Estimated by a model fitted to DFT

[estimated r²SCAN+rVV10] NiAl(111) (Pm-3m) deposited on TaN(10-11) (P-6m2): separation work = 4.02 J/m2